AlNaO₂(10-14) (space group #166) / ML-r2SCAN / valence band maximum below the vacuum level 5.2 eV
Sr(OH)2 (space group P21/c), (110) surface / ML-r2SCAN / valence band maximum below the vacuum level 5.0 eV
Ga₂Nd₂BaO₇(010) (space group #9) / ML-r2SCAN (remark: 4f levels left out) / valence band maximum below the vacuum level 5.7 eV
RaMgTe2 (space group R-3m), (10-14) surface / ML-r²SCAN+rVV10 / valence band maximum below the vacuum level 4.5 eV
Nb2P4O15 (space group P21), (11-1) surface / ML-r²SCAN+rVV10 / valence band maximum below the vacuum level 8.1 eV
FrP₃O₈(0001) (space group #147) / ML-r2SCAN / valence band maximum below the vacuum level 5.5 eV
PbCs₂Te₄(100) (space group #62) / ML-r2SCAN / valence band maximum below the vacuum level 4.0 eV
C₁₆H₁₆HgN₂O₈S₂(01-1) (space group #2) / ML-r²SCAN+rVV10 / valence band maximum below the vacuum level 6.2 eV
Sc₂Ge₂O₇(011) (space group #14) / ML-r²SCAN+rVV10 / valence band maximum below the vacuum level 7.4 eV
CsBrF6 (space group R-3), (11-20) surface / ML-r²SCAN+rVV10 / valence band maximum below the vacuum level 8.2 eV
MgZnB24C4 (space group Imm2), (100) surface / ML-r2SCAN / valence band maximum below the vacuum level 4.5 eV
Al₃Be₂BS₈(110) (space group #81) / ML-r2SCAN / valence band maximum below the vacuum level 6.4 eV
Sr₃GeAs₄(011) (space group #62) / ML-r²SCAN+rVV10 / valence band maximum below the vacuum level 3.5 eV
AlKBr₄(100) (space group #19) / ML-r2SCAN / valence band maximum below the vacuum level 7.2 eV
RbInSe2 (space group I4/mcm), (001) surface / ML-r²SCAN+rVV10 / valence band maximum below the vacuum level 4.3 eV
Cr₂Se₃(0001) (space group #167) / ML-r2SCAN / valence band maximum below the vacuum level 5.6 eV